Output of a DFT surrogate for real and hypothetical materials

| Compound | Space group | System | Theory | Remark | Result |
|---|---|---|---|---|---|
| Li2NiH6 | Fm-3m | interstitial H | ML-HSE06 | further charges may be stable | transition level above valence band (0/-1) 3.13 eV |
| largely disordered LaW on amorphous Al2O3 | - | - | ML-r2SCAN | a learned potential made the glass; this method failed a lab check | effective work function 3.20 eV |
| ThTiC₂ | No. 166 | (101̄4)-oriented surface | ML-RPBE | - | adsorption energy of H by RPBE -0.80 eV |
| C₈H₁₂N₂S₄ | No. 14 | - | ML-r2SCAN | - | mean linear thermal expansion at 300 K 25.9 ppm/K |